- La3CuSiSe7 [P63], Cr on Cu's site: ML-DD-RSH-CAM (remark: further charges may be stable) transition level above valence band (+1/0) 2.00 eV
- Zn₂Li₃SbO₆ [C2/m], O-site N (NO): ML-r²SCAN with HSE06 band edges (remark: further charges may be stable) transition level above valence band (+1/0) 1.11 eV
- NaCsTe [P4/nmm], Cs self-interstitial (Csᵢ): ML-HSE06 hybrid DFT (remark: further charges may be stable) transition level above valence band (+1/0) 2.88 eV
- GeO [P63mc], V on Ge's site: ML-DD-RSH-CAM (remark: further charges may be stable) transition level above valence band (+1/0) 0.65 eV
- P₄CS₂O₂ [C2/m], C vacancy (VC): ML-DD-RSH-CAM (remark: further charges may be stable) transition level above valence band (+1/0) 0.65 eV
- InV₃AlRbO₁₁ [R-3m], Al-site Ti (Ti_Al): ML-r²SCAN with HSE06 band edges (remark: further charges may be stable) transition level above valence band (+1/0) 3.40 eV
- CrLa₂O₆ [I4₁/acd], Cr-on-La antisite defect (CrLa): ML-HSE06 hybrid DFT (remark: further charges may be stable) transition level above valence band (+1/0) 1.36 eV
- trigonal hafnium molybdate [P-31c], Hf-site Ta (TaHf): ML-HSE06 hybrid DFT (remark: further charges may be stable) transition level above valence band (+1/0) 3.74 eV
- ordered Hf₀.₂₅Zr₀.₇₅O₂ [P1], Hf-site Ta (TaHf): ML-r²SCAN with HSE06 band edges (remark: further charges may be stable) transition level above valence band (+1/0) 4.39 eV
- Cd₂HgSeS₂ [Cmc2₁], Se-site I (ISe): ML-HSE06 hybrid DFT (remark: further charges may be stable) transition level above valence band (+1/0) 1.37 eV
- NdMoO4Br [P-1], Zr on Nd's site: ML-HSE06 hybrid DFT (remark: further charges may be stable; 4f levels left out) transition level above valence band (+1/0) 2.12 eV
- ordered Hg₀.₅Cd₀.₅S [Pna2₁], Cd-site In (InCd): ML-r²SCAN+rVV10 with HSE06 band edges (remark: further charges may be stable) transition level above valence band (+1/0) 1.31 eV
- K2CdO2 [Pbcn], Ce on Cd's site: ML-HSE06 hybrid DFT (remark: further charges may be stable) transition level above valence band (+1/0) 2.77 eV
- Bi₁₄O₃₆S₅ [C2], O self-interstitial (Oᵢ): ML-HSE06 hybrid DFT (remark: further charges may be stable) transition level above valence band (+1/0) 0.85 eV
- Si₃P₄ [P-43m], Si-site Bi (BiSi): ML-r²SCAN with HSE06 band edges (remark: further charges may be stable) transition level above valence band (+1/0) 0.65 eV
- ZnLi₂SiS₄ [Pmn2₁], Zn-site Cr (CrZn): ML-HSE06 hybrid DFT (remark: further charges may be stable) transition level above valence band (+1/0) 1.05 eV